Estimates, from a fitted model

compound | ML-estimated C12 [GPa]
Mn0.2As0.8 | 33.9
Ce2O2(MnN2) | 109
Mn0.36Fe0.64 | 96
Nb2.26Cr0.74 | 140
Al0.8Ni0.948Co5.372W0.88 | 169
Ta0.1Rh0.9 (Im-3m) | 174
Lu3Cu2 | 47.2
Rb4Ti2Si3O12 | 57
Rb2AgBiBr6 | 18.4
BaKF3 | 22.8
Au5Cl21Nd2 | 12.9
Ag0.96Co0.04 | 87
Mo5P3 | 171
K9Li16Te2N7 | 19.0
strontium hexafluorogermanate | 24.5
Mg0.9Y0.1 | 19.7